Estimates for ideal, clean interfaces

Within ML-estimated r2SCAN+rVV10, Ta(111) grown on Nb5N6(0001) is found to have a work of separation (WoS) of 4.3 J/m2.
ErMg(100) grown on Mg3NF3(100) was studied in ML-estimated r2SCAN+rVV10 (remark: this method failed a lab check: work of separation), where its work of separation (WoS) equals 1.3 J/m2.